{"compound": "triclinic CsLa2Te4", "space_group": "P-1, #2", "method": "ML-r2SCAN+rVV10", "electron effective mass m* [m₀]": 0.98}
{"compound": "triclinic Li2Co(PO4)F", "space_group": "P1, #1", "method": "ML-r2SCAN+U+rVV10", "electron effective mass m* [m₀]": 38}
{"compound": "trigonal ZrTiBr6", "space_group": "P-31m, #162", "method": "ML-r2SCAN+U+rVV10", "electron effective mass m* [m₀]": 3.3}
{"compound": "orthorhombic Bi3InO6", "space_group": "Cmc21, #36", "method": "ML-r2SCAN+U", "electron effective mass m* [m₀]": 0.97}
{"compound": "Y2MnTeO6", "space_group": "C2/m", "method": "ML-r2SCAN+U", "electron effective mass m* [m₀]": 1.14}
{"compound": "trigonal Ag3Co(CN)6 (silver cobalticyanide)", "space_group": "P-31m, #162", "method": "ML-DFT (r2SCAN)", "electron effective mass m* [m₀]": 1.49}
{"compound": "tetragonal Hg3In2O5F2", "space_group": "I4/mmm, #139", "method": "ML-DFT (r2SCAN)", "electron effective mass m* [m₀]": 0.244}
{"compound": "La2Mo2O9", "space_group": "P1", "method": "ML-DFT (r2SCAN)", "electron effective mass m* [m₀]": 7.4}